BaC4Ni3O12 (space group R32)
functional: ML-r2SCAN+U and HSE06
static relative permittivity: 9

Ag, dilute Si impurity
functional: ML-r2SCAN
solution energy E_sol (elemental solute reference): 0.9 eV

In3AsS6 (space group P-1), (100) surface
functional: ML-r2SCAN+rVV10
surface energy per unit area: 0.3 J m⁻²

BiInZn (space group F-43m), (110) surface plane
functional: ML-r2SCAN+rVV10
surface energy per unit area: 0.5 J m⁻²

MoO3 (space group Pbcn), neutral vacant molybdenum site, Mo-rich
functional: ML-r2SCAN
E_form: 12.1 eV

amorphous Ag70Al23Zn7 oxide
functional: ML-r2SCAN with HSE06's shift
remark: a learned potential made the glass; this method failed a lab check
estimated Tauc band gap: 2.2 eV

Al3Pd/amorphous SiO2 stack
functional: ML-r2SCAN
remark: a learned potential made the glass
unrelaxed Wad: 0.7 J m⁻²

hexagonal BN(0001) on a tetragonal BaO2(001) substrate
functional: ML-r2SCAN+rVV10 with HSE06 band edges
valence band offset Ev(film) − Ev(substrate): -1.0 eV

Co2In2Si3 (space group P4/nmm)
functional: ML-r2SCAN
room-temperature resistivity: 20 μΩ-cm

crystalline AgHf on amorphous Al2O3
functional: ML-r2SCAN
remark: a learned potential made the glass; this method failed a lab check
metal gate effective work function: 3.7 eV

ordered Zn0.5Mg0.5PtO3 (space group Cmmm)
functional: ML-r2SCAN
hole effective mass mp*: 1.7 m0

C3Ge4Pd (space group Pm-3m), neutral vacant palladium site, Pd-rich
functional: ML-r2SCAN
E_form: 1.0 eV

β-Ga2O3(-201)–MoIr3 interface
functional: ML-r2SCAN with HSE06 band edges
remark: this method failed a lab check
barrier height ΦBn: 0.7 eV

P-6m2 TaN(10-10) on Pcca BiGaO3(001), fit 3
functional: ML-r2SCAN+rVV10 with HSE06 band edges
remark: this method failed a lab check
barrier height ΦBn: 0.6 eV

amorphous Ge32Ag7Te32Sb29
functional: ML-r2SCAN+rVV10
remark: a learned potential made the glass
formation energy: 0.1 eV atom⁻¹

Cr2Fe3Co9Ni6F60 (space group P-1), at 300 K
functional: ML-r2SCAN+U
isotopically pure lattice thermal conductivity: 2.9 W/m-K

Br6S2Sn5 (space group C2/m)
functional: ML-r2SCAN and r2SCAN+rVV10
high-frequency relative permittivity: 6.7

PbF4 in bilayer form
functional: ML-r2SCAN+rVV10
remark: this method failed a lab check
work of separation W_sep: 0.44 J m⁻²

HfO6SnZr (space group P21/c), aluminum dopant on a tin site
functional: ML-r2SCAN with HSE06 band edges
remark: further charges may be stable
(0/-) thermodynamic transition level above the valence band edge: 1.2 eV

Sr2Bi2AuClO5 (space group R3)
functional: ML-r2SCAN
shear modulus: 14 GPa

BGaS3 (space group R-3c), (0001) surface plane, from the bulk band edges
functional: ML-HSE06
ionization energy: 7.1 eV

orthorhombic BaPd(010)/hexagonal ZnO(11-20) interface
functional: ML-r2SCAN+rVV10
remark: this method failed a lab check
W_sep: 1.4 J m⁻²

BInO4Zn (space group R3m), vacant oxygen site, at the allowed chemical potentials that minimize its formation energy
functional: ML-r2SCAN with HSE06 band edges
remark: further charges may be stable
defect formation energy at mid-gap: 0.2 eV

AgGaO8S2 (space group C2/m)
functional: ML-r2SCAN
high-frequency relative permittivity: 2.8